{"compound": "IrSn on amorphous Al2O3 with 4.5 O/nm² between them", "method": "ML-r2SCAN meta-GGA", "remark": "a learned potential made the glass", "work of adhesion Wad for rigid separation [J m⁻²]": 1.95}